Estimates, from a fitted model

Columns: ML-estimated energy of formation [eV/at.]; ML-estimated thermal conductivity [W/(m K)]; ML-estimated θ_D [kelvin]; ML-estimated Young modulus [GPa]; ML-estimated rigidity modulus [GPa]
Sr3Ni, -0.05, 3.63, 152, 19.1, 7.4
Cu2W3N6C2, -0.11, 9.7, 359, 185, 74
LuMn5, -0.12, 5.8, 341, 149, 62
nickel orthotitanate, -2.13, 6.1, 581, 198, 75
TbLu, -0.09, 10.6, 170, 63, 25
K3Tb2Br9, -2.13, 0.62, 142, 19.9, 7.7
lutetium sesquiselenide, -2.02, 3.08, 216, 74, 29
Y2Au3, -0.86, 19.8, 199, 86, 30
Sc2Ga3, -0.67, 16.1, 370, 132, 52
AgHoF4, -3.27, 1.41, 280, 73, 28
H2Na2O5Te, -1.47, 1.79, 376, 58, 23
ScI3, -1.40, 1.24, 134, 23.5, 9
Dy3In2I15, -1.17, 0.53, 114, 18.9, 7.4
CrSn2O5, -2.02, 5.5, 455, 176, 70
Cs2KHoI6, -1.74, 0.460, 107, 15.1, 5.9
SnB2O5 (P2_1/c, #14), -2.37, 10.7, 718, 289, 110